# Surrogate-model predictions for known or invented materials

Calculations on Mg on Sc's site in BaSc2Si3O10 [P21/m] with ML-HSE06 (remark: further charges may be stable) yield a (-/0) charge transition level above the VBM of 0.83 eV.

With ML-DD-RSH-CAM, we obtain for a calcium-on-tellurium antisite defect (Ca_Te) in Te2CaWO6 [I4/m, no. 87] (remark: further charges may be stable) a (-/0) charge transition level above the VBM of 1.50 eV.

Calculations on a tantalum atom occupying a zirconium lattice site (Ta_Zr) in ZrMg4N4 [P-1, no. 2] with ML-HSE06 (remark: further charges may be stable) yield a (-/0) charge transition level above the VBM of 2.84 eV.

Calculations on a dilute Cu dopant in Fe [Fm-3m, no. 225] with ML-r²SCAN yield a solution energy referenced to the solute's elemental chemical potential of 0.61 eV.

With ML-r²SCAN with hybrid band edges, we obtain for Al0.7Dy0.3O1.5 on a gallium nitride substrate (remark: a learned potential made the glass; this method failed a lab check; 4f levels left out) a conduction-edge offset (Al0.7Dy0.3O1.5 relative to GaN) of 2.16 eV.

With ML-HSE06, we obtain for Ge2O3 [R-3c, no. 167] (remark: without LO-TO splitting) a top zone-centre optical mode of 795 cm-1.

Calculations on BrIrF6 [P-1] with ML-r²SCAN and HSE06 yield an ε_inf of 3.01.

With ML-r²SCAN+rVV10, we obtain for amorphous Zn72In28 oxide (remark: a learned potential made the glass) an E of 96 GPa.

Calculations on a (21-31)-oriented Co3W surface [P63/mmc, no. 194] with ML-RPBE yield a RPBE adsorption energy of NH of -0.61 eV.

With ML-r²SCAN+U, we obtain for YMnPO6 [P312] a hole effective mass m_p* of 5.0 mₑ.

Calculations on ZrGa2MgN4 [I-42m, no. 121] with ML-r²SCAN yield an estimated band gap of 2.79 eV.

With ML-r²SCAN, we obtain for the (10-10) surface of InTaAl2 [P-6m2] a surface energy γ of 1.18 J/m^2.